Approximate values: calculated results with some random noise added.

If you need the grain-boundary segregation free energy ΔG_seg for the Ni host with B solute at T = 500 K, approximate r2SCAN gives about -1.6 eV.
For the most negative segregation energy for Ni in Ti at 550 K, the approximate r2SCAN value is about -1.21 eV.
According to approximate HSE06, the band offset shift (Al0.5Ga0.5As − GaAs) for the Al0.5Ga0.5As/GaAs(001) heterojunction with an interfacial Bi_As defect (1.56×10¹⁴ per cm²) equals about 0.00 eV.
Evaluating the valence-band edge of Ge2Sb2Te5 above that of Ga2O3 for trigonal GST (0001) grown on rhombohedral gallium oxide (0001) with approximate r2SCAN+rVV10 with HSE06 band edges gives about 2.40 eV.
Property: bulk-to-interface segregation energy ΔE_seg (AlAs bulk reference); system: the AlAs/GaAs(001) heterojunction with an interfacial Bi_As defect (1.56×10¹⁴ per cm²); approximate r2SCAN value: about -0.3 eV.
Turning to vacancy-mediated F diffusion on the O sublattice in β-gallia (C2/m, +1 charge state), the approximate r2SCAN migration energy (Em) parallel to [0 1 0] amounts to about 3.59 eV.
For P-4m2 CdZnTe2(100) [zincblende (110)] on Fd-3m C(110), the conduction-band edge of CdZnTe2 above that of C expected from approximate r2SCAN+rVV10 with HSE06 band edges is -3.44 eV.
Approximate HSE06+SOC | the Hg0.3125Cd0.4375Mg0.25S/Zn0.1875Mg0.8125S heterojunction (substrate: GaAs(001)) | conduction-band edge of Zn0.1875Mg0.8125S above that of Hg0.3125Cd0.4375Mg0.25S | 1.1 eV
At the approximate HSE06 level, the migration energy (Em) parallel to [0 1 0] for migration of the Au interstitial in θ-aluminium oxide (C2/m, +1 charge state) is 0.08 eV.
